Approximate values: calculated results with some random noise added.

We report the approximate r2SCAN meta-GGA binding energy (positive if they attract) (Mn_Ga(+1) + F_i(-1) → Mn_Ga–F_i(0)) for Mn on Ga's site next to interstitial F in wurtzite GaN (P63mc) (remark: Mn_Ga–F_i can rearrange into a lower defect; F_i can rearrange into a lower defect) as about 1.42 eV.
Estimated binding energy (positive if they attract) (Ta_Hf(+1) + O_i(0) → Ta_Hf–O_i(+1)) for a pair made of the oxygen self-interstitial and a tantalum-on-hafnium substitution in ZrHfO4 (Pc, No. 7, modeled as an ordered alloy) (approximate PBE0): about 0.15 eV.
Approximate HSE06 hybrid DFT | a pair made of the lithium interstitial and a zinc-on-gallium substitution in monoclinic Ga2O3 | binding energy (positive if they attract) (Fermi level at the host's own trapped hole's level) | 0.2 eV
Approximate HSE06 hybrid DFT predicts the binding energy (positive if they attract) (v_S(0) + v_S(0) → v_S–v_S(0)) for a vacancy of S next to a vacancy of S in zinc-blende ZnS (F-43m) to be 0.71 eV.
For the binding energy (positive if they attract) (W_Hf(+2) + v_Hf(-1) → W_Hf–v_Hf(+1)) for a pair made of a hafnium-site vacancy and a tungsten-on-hafnium substitution in monoclinic HfO2 (P21/c, No. 14) (remark: the host may rearrange around W_Hf–v_Hf(+1); W_Hf–v_Hf can rearrange into a lower defect; the host may rearrange around v_Hf(-1)), the approximate HSE06 hybrid DFT value is about 1.22 eV.
Within the approximate r2SCAN meta-GGA approximation, the binding energy (positive if they attract) (C_Ga(+1) + F_N(+2) → C_Ga–F_N(+3)) for a pair made of a fluorine-on-nitrogen substitution and a carbon-on-gallium substitution in wurtzite GaN (P63mc, No. 186) takes the value 1.12 eV.
Within approximate HSE06 hybrid DFT, the binding energy (positive if they attract) (Fermi level at the conduction band's bottom) for Be on Si's site next to P on Si's site in 4H-SiC (P63mc) comes to 0.9 eV.
Question: For a pair made of an oxygen-site vacancy and a nitrogen-on-oxygen substitution in baddeleyite (ZrO2) (remark: the host may rearrange around N_O–v_O(+7); N_O–v_O(+7) may not be converged), what is the binding energy (positive if they attract) (Fermi level at the host's own trapped hole's level) in approximate HSE06 hybrid DFT? Answer: -1.17 eV.
The approximate HSE06 hybrid DFT prediction for the binding energy (positive if they attract) (F_O(+1) + v_O(+2) → F_O–v_O(+3)) of a pair made of an oxygen-site vacancy and a fluorine-on-oxygen substitution in rutile GeO2 is -0.7 eV.
